Calculated results with some random noise added

When Ge_Si–Pt_Si in diamond cubic silicon (Fd-3m) is calculated with approximate HSE, the binding energy E_b for Ge_Si[0] + Pt_Si[+1] → (Ge_Si–Pt_Si)[+1] (positive means attraction) is 0.15 eV.
We ran approximate HSE on N_O–N_O in zircon-type hafnium silicate and found that its (+1/+2) defect level above the top of the valence band is 1.74 eV.
When Ti_Hf–Li_i in monoclinic hafnium oxide is calculated with approximate HSE, the (0/+1) defect level above the top of the valence band is 2.95 eV.
When Cd_Ga–Fe_Ga in wurtzite gallium nitride (P63mc) is calculated with approximate HSE, the (0/+1) defect level below the bottom of the conduction band is 2.58 eV.